Surrogate-model predictions

[ML-predicted HSE06] monoclinic HfO2 (P21/c), As on O's site next to O on Hf's site: pair binding energy for (As(O)-O(Hf))^-2 formed from As(O)^-1 + O(Hf)^-1 (> 0 is attractive) = 2.29 eV
[ML-predicted HSE06] zinc-blende GaAs (F-43m), Ge on Ga's site next to a vacancy of As: pair binding energy for EF at the VBM (> 0 is attractive) = 0.09 eV
[ML-HSE06] beta-Ga2O3 (C2/m), pair made of Zn replacing Ga and I replacing O: pair binding energy for (I(O)-Zn(Ga))^+2 formed from I(O)^+1 + Zn(Ga)^+1 (> 0 is attractive) = 1.55 eV
[estimated HSE06] α-Al2O3, pair made of Na replacing Al and Ca replacing Al: pair binding energy for (Ca(Al)-Na(Al))^-2 formed from Ca(Al)^-1 + Na(Al)^-1 (> 0 is attractive) = 0.2 eV
[ML-predicted HSE06] α-quartz SiO2 (P3221), pair made of As replacing O and Al replacing Si: pair binding energy for EF at the VBM (> 0 is attractive) = 5 eV
[surrogate HSE06] 4H-SiC, pair made of interstitial Li and B replacing C: pair binding energy for (B(C)-Li(i))^+1 formed from B(C)^0 + Li(i)^+1 (> 0 is attractive) = 0.63 eV
[estimated HSE06] wurtzite GaN, pair made of Ti replacing Ga and F replacing N: pair binding energy for (F(N)-Ti(Ga))^+3 formed from F(N)^+2 + Ti(Ga)^+1 (> 0 is attractive) = -1.1 eV
[ML-predicted HSE06] cubic Y2O3 (Ia-3), C on Y's site next to Zn on Y's site: pair binding energy for EF at the CBM (> 0 is attractive) = -0.93 eV